Task: estimate the ML-DFT-r2SCAN result for crystalline MoTa/amorphous Al2O3, interfacial oxygen 2 nm⁻² (remark: a learned potential made the glass).
Answer: unrelaxed work of separation 2.28 J m⁻²

Q: What does ML-DFT-r2SCAN give for BaSi3 on amorphous ZrO2 (remark: a learned potential made the glass)?
A: The unrelaxed work of separation is 1.57 J m⁻².

Q: What does ML-DFT-r2SCAN give for Ni3Nb on amorphous Al2O3 (remark: a learned potential made the glass)?
A: The unrelaxed work of separation is 1.77 J m⁻².

Q: What does ML-DFT-r2SCAN give for crystalline TiN/amorphous HfO2, interfacial oxygen 4.5 nm⁻² (remark: a learned potential made the glass)?
A: The unrelaxed work of separation is 4.68 J m⁻².

Task: estimate the ML-DFT-r2SCAN result for crystalline RuTa on amorphous HfO2 (remark: a learned potential made the glass).
Answer: unrelaxed work of separation 3.42 J m⁻²

Task: estimate the ML-DFT-r2SCAN result for crystalline Ti3ScN4/amorphous ZrO2 (remark: a learned potential made the glass).
Answer: unrelaxed work of separation 1.98 J m⁻²

Task: estimate the ML-DFT-r2SCAN result for crystalline MoTiN2/amorphous HfSiO4, interfacial oxygen 2 nm⁻² (remark: a learned potential made the glass).
Answer: unrelaxed work of separation 2.17 J m⁻²

Q: What does ML-DFT-r2SCAN give for crystalline VN/amorphous Al2O3, interfacial oxygen 4.5 nm⁻² (remark: a learned potential made the glass)?
A: The unrelaxed work of separation is 2.89 J m⁻².

Q: What does ML-DFT-r2SCAN give for crystalline HfWC2/amorphous ZrO2 (remark: a learned potential made the glass)?
A: The unrelaxed work of separation is 2.20 J m⁻².

Q: What does ML-DFT-r2SCAN give for CoSb/amorphous ZrO2 (remark: a learned potential made the glass)?
A: The unrelaxed work of separation is 0.16 J m⁻².

Task: estimate the ML-DFT-r2SCAN result for largely disordered ScV/amorphous ZrO2, interfacial oxygen 2 nm⁻² (remark: a learned potential made the glass).
Answer: unrelaxed work of separation 4.88 J m⁻²

Q: What does ML-DFT-r2SCAN give for TiMo/amorphous ZrO2 (remark: a learned potential made the glass)?
A: The unrelaxed work of separation is 3.88 J m⁻².

Q: What does ML-DFT-r2SCAN give for largely disordered LaRe on amorphous HfO2 (remark: a learned potential made the glass)?
A: The unrelaxed work of separation is 3.54 J m⁻².

Task: estimate the ML-DFT-r2SCAN result for crystalline MoTiC2 on amorphous Al2O3 (remark: a learned potential made the glass).
Answer: unrelaxed work of separation 0.94 J m⁻²

Task: estimate the ML-DFT-r2SCAN result for Ir3Hf/amorphous HfO2, interfacial oxygen 2 nm⁻² (remark: a learned potential made the glass).
Answer: unrelaxed work of separation 3.41 J m⁻²

Task: estimate the ML-DFT-r2SCAN result for Ta3Sb on amorphous ZrO2 with 4.5 O/nm² between them (remark: a learned potential made the glass).
Answer: unrelaxed work of separation 2.78 J m⁻²

Task: estimate the ML-DFT-r2SCAN result for Ta3Sr/amorphous SiO2 (remark: a learned potential made the glass).
Answer: unrelaxed work of separation 2.31 J m⁻²

Task: estimate the ML-DFT-r2SCAN result for largely disordered NiTl/amorphous SiO2 (remark: a learned potential made the glass).
Answer: unrelaxed work of separation 0.15 J m⁻²

Task: estimate the ML-DFT-r2SCAN result for crystalline Hf3Pb/amorphous HfO2 (remark: a learned potential made the glass).
Answer: unrelaxed work of separation 3.34 J m⁻²

Task: estimate the ML-DFT-r2SCAN result for crystalline Mo3HfC4/amorphous Al2O3 (remark: a learned potential made the glass).
Answer: unrelaxed work of separation 1.17 J m⁻²

Q: What does ML-DFT-r2SCAN give for CdCo/amorphous HfO2, interfacial oxygen 2 nm⁻² (remark: a learned potential made the glass)?
A: The unrelaxed work of separation is 1.58 J m⁻².

Task: estimate the ML-DFT-r2SCAN result for Ni3Be on amorphous HfSiO4 (remark: a learned potential made the glass).
Answer: unrelaxed work of separation 1.38 J m⁻²

Q: What does ML-DFT-r2SCAN give for ZrTa/amorphous Al2O3 (remark: a learned potential made the glass)?
A: The unrelaxed work of separation is 3.49 J m⁻².

Task: estimate the ML-DFT-r2SCAN result for crystalline AlRu/amorphous Al2O3, interfacial oxygen 7 nm⁻² (remark: a learned potential made the glass).
Answer: unrelaxed work of separation 2.35 J m⁻²